Machine-learning estimates, not calculations

crystal, theory, remark, result
cubic BaO(100) grown on tetragonal AgLaOS(102), surrogate r²SCAN+rVV10, -, work of separation per unit area 1.15 J m-2
tetragonal BiOCl(001) grown on hexagonal BaAgP(10-10), surrogate r²SCAN+rVV10, -, work of separation per unit area 0.36 J m-2
R-3m B6As(01-12) on F-43m ZnS(110), surrogate r²SCAN+rVV10, -, work of separation per unit area 1.67 J m-2
Pt(001)–ZrC(001) interface, surrogate r²SCAN+rVV10, "this method has passed no lab check, and failed one on pairs that react", interface separation energy 3.91 J m-2
cubic Rh(100) grown on cubic SrHg(100), surrogate r²SCAN+rVV10, -, work of separation per unit area 3.04 J m-2
hexagonal NbSi2(10-10) grown on orthorhombic Sr2Ta2O7(010), surrogate r²SCAN+rVV10, this method failed a lab check: work of separation, work of separation per unit area 1.08 J m-2
hexagonal NbN(10-10) grown on rhombohedral PtTe(0001), surrogate r²SCAN+rVV10, -, work of separation per unit area 0.46 J m-2
hexagonal BaAgP(10-10) grown on cubic Si(100), surrogate r²SCAN+rVV10, -, work of separation per unit area 1.65 J m-2
cubic Ti3AlN(110) grown on cubic Al(100), surrogate r²SCAN+rVV10, -, work of separation per unit area 3.71 J m-2
orthorhombic Nb2C(100) grown on cubic YNi2(110), surrogate r²SCAN+rVV10, -, work of separation per unit area 3.7 J m-2
Imm2 Cu2GeTe3(121) on R-3c Cr2O3(01-12), surrogate r²SCAN+rVV10, this method failed a lab check: work of separation, work of separation per unit area 0.94 J m-2
cubic Co2MnAl(111) grown on tetragonal Sm2O2Te(101), surrogate r²SCAN+rVV10, this method failed a lab check: work of separation, work of separation per unit area 2.12 J m-2
orthorhombic GdScO3(001) grown on cubic InSb(110), surrogate r²SCAN+rVV10, -, work of separation per unit area 0.65 J m-2
Sn(100)–SrO(001) interface, surrogate r²SCAN+rVV10, this method failed a lab check: a work of adhesion's change between two substrates, interface separation energy 0.67 J m-2
cubic Ra(110) grown on orthorhombic NbB(010), surrogate r²SCAN+rVV10, -, work of separation per unit area 1.24 J m-2
orthorhombic CsO(010) grown on monoclinic In2Ge2O7(010), surrogate r²SCAN+rVV10, -, work of separation per unit area 1.1 J m-2
Ni(111)–N-ended Ti3AlN(001) interface, surrogate r²SCAN+rVV10, "this method has passed no lab check, and failed one on pairs that react", interface separation energy 3.77 J m-2
F-43m ZrCoBi(110) on P4/nmm BaZrN2(001), surrogate r²SCAN+rVV10, -, work of separation per unit area 1.17 J m-2
tetragonal TlAlF4(001) grown on tetragonal CaWO4(001), surrogate r²SCAN+rVV10, -, work of separation per unit area 0.31 J m-2
Cd(0001)–HfSi(210) interface, surrogate r²SCAN+rVV10, "this method has passed no lab check, and failed one on pairs that react", interface separation energy 1.48 J m-2
Fm-3m ThO2(111) on I-42d CaGeN2(110), surrogate r²SCAN+rVV10, -, work of separation per unit area 1.23 J m-2
Fd-3m LaRh2(100) on Pm-3m LaZn(110), surrogate r²SCAN+rVV10, -, work of separation per unit area 2.8 J m-2
P63/mmc Ti2GaC(0001) on Pnma CaTiO3(100), surrogate r²SCAN+rVV10, this method failed a lab check: work of separation, work of separation per unit area 3.18 J m-2
cubic Si(110) grown on cubic CsF(100), surrogate r²SCAN+rVV10, -, work of separation per unit area 0.29 J m-2